Predictions of a model fitted to DFT (not calculations):

ML-hybrid DFT (HSE06) gives CaIr2O4 (Fd-3m) an estimated VBM–CBM gap of 2.9 eV.